Machine-learning estimates (not calculations):

Within ML-r2SCAN+rVV10, RbTl<sub>2</sub>In<sub>3</sub>Cl<sub>6</sub> in C2/m, monoclinic is found to have a formation energy from the elements of -1.24 eV atom⁻¹.

Within ML-r2SCAN+rVV10, orthorhombic Pd<sub>3</sub>B(010) covered by monoclinic GdNbO<sub>4</sub>(010) (remark: this method failed a lab check) is found to have a work of separation of 1.17 J m-2.

K<sub>2</sub>NiC<sub>2</sub> in P-3m1, trigonal was studied in ML-r2SCAN+rVV10, where its formation energy from the elements equals 0.10 eV atom⁻¹.

Within ML-r2SCAN+rVV10, TiS<sub>3</sub> monolayer/NiSi<sub>2</sub>(111) is found to have an unrelaxed interfacial cleavage energy of 0.62 J m-2.